Machine-learning estimates, not calculations

We ran ML-predicted r2SCAN+rVV10 on YIr<sub>2</sub> (110) (Fd-3m) on a Ni<sub>3</sub>N (11-21) (P6<sub>3</sub>22) substrate and found that its work of separation is 3.76 J/m².

When P63/m PrBr3(10-10) on P63/mmc MoSe2(0001) is calculated with ML-predicted r2SCAN+rVV10, the work of separation is 0.19 J/m².